Estimated by a model fitted to DFT

surrogate r²SCAN+rVV10 run on Pm-3m Ni3Si(100) on C2/m TiO(201) finished: work of separation = 3.4 J/m²